Formula	Symmetry	Case	Theory	Remark	Result
BaSe3	P-421m	N on Se's site	ML-r2SCAN+rVV10 with HSE06 band edges	further charges may be stable	(+1/0) defect level above the top of the valence band 0.30 eV
tetragonal HfTa₃Co₃Pt	I4/mmm	-	ML-r2SCAN	-	formation enthalpy -0.32 eV per atom
Mo (110)/ZrO2-terminated BaZrO₃ (001) stack	-	-	ML-r2SCAN+rVV10 with HSE06 band edges	-	electron Schottky barrier 1.10 eV
amorphous (PbO)₀.₆₂₇(P₂O₅)₀.₂₀₅(SnO₂)₀.₁₆₉	-	-	ML-r2SCAN+rVV10	a learned potential made the glass	Young's modulus 38.1 GPa
amorphous Ag26Ge31Te32S11	-	-	ML-r2SCAN+rVV10	a learned potential made the glass	mass density 6.14 g/cc
trigonal La₃VFe₁₂Si₉(101̄0) surface	P3m1	-	ML-r2SCAN+rVV10	-	vacuum work function 3.94 eV
Tl2H17Se18Cl3O7	P21/c	-	ML-HSE06	-	estimated E_gap 2.61 eV
amorphous Zn49Ga23Si23Ge5 oxide	-	-	ML-r2SCAN	a learned potential made the glass	static relative permittivity εr 9.6
GaTa7O19	P-6c2	-	ML-r2SCAN	-	conduction-band effective mass 1.92 mₑ
rhombohedral Bi₂Te₂Se	R3̄m	point defect Pb(Bi), in the growth limit that most favours this defect	ML-r2SCAN+rVV10 with HSE06 band edges	further charges may be stable	defect formation enthalpy with the Fermi energy at midgap 0.19 eV
orthorhombic VHfRhNi	Pmmm	-	ML-r2SCAN	-	estimated E_gap 0.00 eV
Nb	-	dilute Al dopant	ML-r2SCAN	-	enthalpy of solution from the pure element -0.75 eV